Estimates for ideal, clean interfaces

Within ML-estimated r2SCAN+rVV10, a Sr3GeO(001) (Pnma)/Sr2SnS4(010) (Ama2) stack is found to have a work of separation of 1.44 J/m².

Within ML-estimated r2SCAN+rVV10, P4mm BaTiO3(100) on Pnma ThSe2(100) is found to have a work of separation of 0.38 J/m².

a SmRh(100) (Pm-3m)/KCl(100) (Fm-3m) stack was studied in ML-estimated r2SCAN+rVV10 (remark: this method failed a lab check: work of separation), where its work of separation equals 0.63 J/m².

Within ML-estimated r2SCAN+rVV10, a TmTl(111) (Pm-3m)/Ti5Si4(100) (P4_12_12) stack is found to have a work of separation of 2.61 J/m².

a CrB4(100) (Pnnm)/PbSe(110) (Fm-3m) stack was studied in ML-estimated r2SCAN+rVV10 (remark: this method failed a lab check: work of separation), where its work of separation equals 2.14 J/m².

a Ni(100) (Fm-3m)/PdHg(101) (P4/mmm) stack was studied in ML-estimated r2SCAN+rVV10, where its work of separation equals 3.28 J/m².

Within ML-estimated r2SCAN+rVV10, Ag(111) on Ta2C(0001) (anti-CdI2 structure) (remark: this method has passed no lab check, and failed one on pairs that react) is found to have a work of separation of 3.28 J/m².

Within ML-estimated r2SCAN+rVV10, a LuPd(110) (Pm-3m)/BaTe(100) (Fm-3m) stack (remark: this method failed a lab check: work of separation) is found to have a work of separation of 1.1 J/m².

Fm-3m Al(110) on I4/mcm W5Si3(110) was studied in ML-estimated r2SCAN+rVV10, where its work of separation equals 3.31 J/m².

a MoP(0001) (P-6m2)/Mo3B2(110) (P4/mbm) stack was studied in ML-estimated r2SCAN+rVV10, where its work of separation equals 6 J/m².

Within ML-estimated r2SCAN+rVV10, P63/mmc AlTi4N3(0001) on P21/m Pt6Si5(001) is found to have a work of separation of 4.76 J/m².

a HfSiO4(100) (I4_1/amd)/K2PtCl6(111) (Fm-3m) stack was studied in ML-estimated r2SCAN+rVV10, where its work of separation equals 0.58 J/m².

an AuZn(100) (Pm-3m)/In2Si2O7(010) (C2/m) stack was studied in ML-estimated r2SCAN+rVV10 (remark: this method failed a lab check: work of separation), where its work of separation equals 2.14 J/m².

Within ML-estimated r2SCAN+rVV10, I4/mmm Pt2Si(112) on P4/nmm BiOCl(001) (remark: this method failed a lab check: work of separation) is found to have a work of separation of 0.38 J/m².

a GaP(111)B (F-43m)/GaAs(111)A (F-43m) stack was studied in ML-estimated r2SCAN+rVV10, where its work of separation equals 2.49 J/m².

Within ML-estimated r2SCAN+rVV10, a TaN(10-11) (P-6m2)/MnAs(10-10) (P6_3/mmc) stack is found to have a work of separation of 2.55 J/m².

Within ML-estimated r2SCAN+rVV10, Au(111) on Bi2O3(−101) (bismite structure) (remark: this method failed a lab check: a work of adhesion's change between two substrates) is found to have a work of separation of 0.76 J/m².

an Al4C3(0001) (R-3m)/SrTe(100) (Fm-3m) stack was studied in ML-estimated r2SCAN+rVV10, where its work of separation equals 0.45 J/m².

a NbP(103) (I4_1md)/K2S(110) (Fm-3m) stack was studied in ML-estimated r2SCAN+rVV10 (remark: this method failed a lab check: work of separation), where its work of separation equals 0.74 J/m².

a TiGe2(111) (Fddd)/CaIn2P2(10-12) (P6_3/mmc) stack was studied in ML-estimated r2SCAN+rVV10 (remark: this method failed a lab check: work of separation), where its work of separation equals 1.25 J/m².

Within ML-estimated r2SCAN+rVV10, a HfGeO4(001) (I4_1/a)/ZnWO4(010) (P2/c) stack is found to have a work of separation of 1.37 J/m².

P-3m1 Ti2O(0001) on P4/nmm PbBrF(001) was studied in ML-estimated r2SCAN+rVV10 (remark: this method failed a lab check: work of separation), where its work of separation equals 1.57 J/m².

a NiSb(0001) (P6_3/mmc)/MoSe2(0001) (P6_3/mmc) stack was studied in ML-estimated r2SCAN+rVV10 (remark: this method failed a lab check: work of separation), where its work of separation equals 1.35 J/m².

Within ML-estimated r2SCAN+rVV10, a TiC(100) (Fm-3m)/NbN(10-10) (P-6m2) stack is found to have a work of separation of 1.19 J/m².

Within ML-estimated r2SCAN+rVV10, Fm-3m Fe3Al(110) on Fm-3m KH(100) (remark: this method failed a lab check: work of separation) is found to have a work of separation of 0.77 J/m².

Within ML-estimated r2SCAN+rVV10, Ima2 Sr2In2O5(100) on Pnma SrH2(001) is found to have a work of separation of 2.22 J/m².

P42/nmc ZrO2(100) on P4/nmm BiOF(001) was studied in ML-estimated r2SCAN+rVV10, where its work of separation equals 0.78 J/m².

Within ML-estimated r2SCAN+rVV10, R-3m SrCN2(11-20) on P-3m1 HfSe2(0001) is found to have a work of separation of 0.39 J/m².

a TeO2(100) (P4_12_12)/BeSiN2(010) (Pna2_1) stack was studied in ML-estimated r2SCAN+rVV10, where its work of separation equals 1.38 J/m².

a FePt(100) (P4/mmm)/Ag2MoO4(110) (Fd-3m) stack was studied in ML-estimated r2SCAN+rVV10 (remark: this method failed a lab check: work of separation), where its work of separation equals 1.8 J/m².

an AlB2(10-12) (P6/mmm)/CdS(100) (F-43m) stack was studied in ML-estimated r2SCAN+rVV10 (remark: this method failed a lab check: work of separation), where its work of separation equals 1.73 J/m².

a FeAl3Si2(110) (Pbcn)/NbIr(101) (P4/mmm) stack was studied in ML-estimated r2SCAN+rVV10, where its work of separation equals 3.93 J/m².